Estimates for ideal, clean interfaces

crystal & method & remark & result \\
\hline
CoAl(110) on Na2O(111) (antifluorite structure) & surrogate r2SCAN+rVV10 & this method failed a lab check: a work of adhesion's change between two substrates & interface separation energy 0.6 J/m^2 \\
I-42d CuGaS2(110) on Fm-3m Mg2Si(110) & surrogate r2SCAN+rVV10 & - & work of separation per unit area 1.04 J/m^2 \\
Pt (100) (Fm-3m) grown on Cu2GeTe3 (121) (Imm2) & surrogate r2SCAN+rVV10 & - & work of separation per unit area 2.98 J/m^2 \\
La (110) (Fm-3m) grown on Ru (10-11) (P63/mmc) & surrogate r2SCAN+rVV10 & - & work of separation per unit area 3.71 J/m^2 \\
Nb6C5 (11-1) (C2/m) grown on ZnTe (110) (F-43m) & surrogate r2SCAN+rVV10 & this method failed a lab check: work of separation & work of separation per unit area 1.67 J/m^2 \\
V3Ge (100) (Pm-3n) grown on MgPSe3 (0001) (R-3) & surrogate r2SCAN+rVV10 & this method failed a lab check: work of separation & work of separation per unit area 2.29 J/m^2 \\
Fm-3m Co2MnSn(100) on Cmcm NiB(010) & surrogate r2SCAN+rVV10 & - & work of separation per unit area 4.66 J/m^2 \\
Fm-3m LuN(100) on P21/m TiS3(10-1) & surrogate r2SCAN+rVV10 & - & work of separation per unit area 0.98 J/m^2 \\
In (110) (I4/mmm) grown on TiTe2 (0001) (P-3m1) & surrogate r2SCAN+rVV10 & - & work of separation per unit area 0.51 J/m^2 \\
BaAu2P4 (001) (Fddd) grown on Si (111) (Fd-3m) & surrogate r2SCAN+rVV10 & - & work of separation per unit area 2.09 J/m^2 \\
Fm-3m KCl(100) on P42/mmc PtS(001) & surrogate r2SCAN+rVV10 & - & work of separation per unit area 0.21 J/m^2 \\
ZrMo2 (110) (Fd-3m) grown on GaF3 (01-12) (R-3c) & surrogate r2SCAN+rVV10 & this method failed a lab check: work of separation & work of separation per unit area 2.07 J/m^2 \\
MgNb2O6 (100) (Pbcn) grown on InF3 (01-12) (R-3c) & surrogate r2SCAN+rVV10 & - & work of separation per unit area 1.03 J/m^2 \\
TaNi2 (112) (I4/mmm) grown on NiF2 (110) (P42/mnm) & surrogate r2SCAN+rVV10 & this method failed a lab check: work of separation & work of separation per unit area 1.3 J/m^2 \\
LuNiSb (110) (F-43m) grown on NaI (100) (Fm-3m) & surrogate r2SCAN+rVV10 & - & work of separation per unit area 0.5 J/m^2 \\
P42/mnm GeO2(110) on F-43m ScNiSb(110) & surrogate r2SCAN+rVV10 & - & work of separation per unit area 1.8 J/m^2 \\
Pnma SrTa2O6(100) on R-3c LaAlO3(10-14) & surrogate r2SCAN+rVV10 & - & work of separation per unit area 3.33 J/m^2 \\
NbSe2 (0001) (P63/mmc) grown on MoTe2 (0001) (P63/mmc) & surrogate r2SCAN+rVV10 & this method failed a lab check: work of separation & work of separation per unit area 0.42 J/m^2 \\
Si (110) (Fd-3m) grown on MgS (100) (Fm-3m) & surrogate r2SCAN+rVV10 & - & work of separation per unit area 0.61 J/m^2 \\
P63/mmc Ru(0001) on P4/mmm NbIr(110) & surrogate r2SCAN+rVV10 & - & work of separation per unit area 5.52 J/m^2 \\
Ir2Si (100) (Pnma) grown on Pd20Te7 (01-12) (R-3) & surrogate r2SCAN+rVV10 & - & work of separation per unit area 3.29 J/m^2 \\
P42/n Zr3Ge(100) on Fd-3m YIr2(100) & surrogate r2SCAN+rVV10 & - & work of separation per unit area 4.36 J/m^2 \\
Y2BiO2 (001) (I4/mmm) grown on Y2C3 (100) (I-43d) & surrogate r2SCAN+rVV10 & - & work of separation per unit area 1.96 J/m^2 \\
Mg (0001) (P63/mmc) grown on Pd2Si (0001) (P-62m) & surrogate r2SCAN+rVV10 & - & work of separation per unit area 2.65 J/m^2 \\
ScAl3N4 (010) (Cm) [wurtzite (11-20)] grown on MnTiO3 (01-12) (R-3) & surrogate r2SCAN+rVV10 & - & work of separation per unit area 2.85 J/m^2 \\
RbLaO2 (0001) (R-3m) grown on Sr2ZnN2 (001) (I4/mmm) & surrogate r2SCAN+rVV10 & - & work of separation per unit area 0.21 J/m^2 \\
Cu2SnTe3 (121) (Imm2) grown on RbLaS2 (0001) (R-3m) & surrogate r2SCAN+rVV10 & this method failed a lab check: work of separation & work of separation per unit area 0.32 J/m^2 \\
P-3m1 Sm2O2S(0001) on P-3m1 Tm2O2S(0001) & surrogate r2SCAN+rVV10 & - & work of separation per unit area 2.32 J/m^2 \\
Ca2GeO4 (010) (Pnma) grown on ZnSnF6 (01-12) (R-3) & surrogate r2SCAN+rVV10 & - & work of separation per unit area 1.14 J/m^2 \\
P63/mmc Zr(0001) on I4/mcm Pt3Ge(211) & surrogate r2SCAN+rVV10 & - & work of separation per unit area 4.91 J/m^2 \\
Pnnm InS(101) on F-43m SiC(111)B & surrogate r2SCAN+rVV10 & - & work of separation per unit area 1.58 J/m^2 \\
Rh (001)/MgWO4 (−111) stack & surrogate r2SCAN+rVV10 & this method failed a lab check: a work of adhesion's change between two substrates & interface separation energy 1.26 J/m^2 \\